V3ZnH4NF17 in P-1
functional: ML-DFT-HSE06
predicted band-gap energy: 2.99 eV

triclinic BaK₆As₃P₃C₄O₂₄ in #2
functional: ML-G0W0 with spin-orbit coupling
predicted band-gap energy: 7.72 eV